InP/AlAs0.875Sb0.125 on GaP(110) by ML-HSE06 + spin-orbit coupling (remark: this method failed a lab check) => CBO (AlAs₀.₈₇₅Sb₀.₁₂₅ − InP) 0.06 eV
InₓGa₁₋ₓAs (x = 0.5)–AlAs₁₋ₓPₓ (x = 0.3125) heterointerface, strained to GaAs₀.₂₅P₀.₇₅ (110) by ML-HSE06 + spin-orbit coupling (remark: this method failed a lab check) => CBO (AlAs₀.₆₈₇₅P₀.₃₁₂₅ − In₀.₅Ga₀.₅As) 0.15 eV